Output of a DFT surrogate for possibly hypothetical materials (not simulated directly).

Within ML-r2SCAN+rVV10 and r2SCAN, SbAsSe<sub>3</sub> (space group R3m) is found to have a polaronic binding energy of a conduction electron of 9 meV. Within ML-r²SCAN, CsPO<sub>3</sub> (space group Pbcm) is found to have an upper limit of the phonon spectrum of 1327 1/cm.